Surrogate-model predictions for real and hypothetical materials

ML-r2SCAN+rVV10 run on film of hexagonal La (0001) on AgGaSe2 (103) (remark: this method failed a lab check) finished: W_sep = 2.43 J m⁻²
ML-r2SCAN+rVV10 with HSE06 band edges run on TiN(001) on La2O3(0001) (A-type sesquioxide structure) finished: n-type barrier height = 1.27 eV
ML-r2SCAN+U run on PrNiO3 in Pnma, neutral Ni vacancy, Ni-rich finished: formation energy = 4.21 eV
ML-HSE06 with spin–orbit coupling run on ZnTe/In0.3125Ga0.6875P on GaAs(001) (remark: this method failed a lab check) finished: conduction band discontinuity ΔE_c (positive if higher in In0.3125Ga0.6875P) = -0.41 eV
ML-r2SCAN with HSE06 band edges run on O-terminated diamond (110)/PdPb2 interface (remark: this method failed a lab check) finished: n-type barrier height = 3.53 eV
ML-r2SCAN+rVV10 run on non-crystalline Sb–P–Te–S (72 at.% Sb, 12 at.% P, 11 at.% Te and 5 at.% S) (remark: a learned potential made the glass) finished: formation energy per atom = 0.10 eV/atom
ML-HSE06 with spin–orbit coupling run on Ga0.9375In0.0625P/Al0.9375In0.0625P heterojunction, pseudomorphic on GaAs(001) (remark: this method failed a lab check) finished: conduction band discontinuity ΔE_c (positive if higher in In0.0625Al0.9375P) = -0.32 eV
ML-hybrid DFT (HSE06) run on Sc2PdPtBiFe in I212121, No. 24 finished: estimated E_gap = 0.00 eV
ML-DFT (r2SCAN) run on ZrFeCoP2 in I-4m2 finished: plasma frequency = 3.86 eV
ML-DFT (r2SCAN) run on intermetallic La7Al18In3Cu3 in Fmm2, No. 42 finished: estimated E_gap = 0.00 eV
ML-r2SCAN+rVV10 run on bilayer Co2Te5 (remark: this method failed a lab check) finished: work of separation W_sep = 0.681 J m⁻²
ML-DFT (r2SCAN) run on CoPd7 in I4/mmm, (101) surface finished: work function φ = 4.77 eV